## C6FrSe2 (space group P-62m)
ML-r²SCAN results
shear modulus: 31.7 GPa